Estimates, from a fitted model

# ML-estimated melting point of TeH: 302 K
In what follows, the ML-estimated melting temperature of Ca9GaLa3Sb10 is taken as 1603 K.